Machine-learning estimates, not calculations

surrogate r2SCAN run on monoclinic HfO2, Ru atom at an interstitial site in the +4 charge state finished: energy barrier for diffusion (excluding formation) = 3.01 eV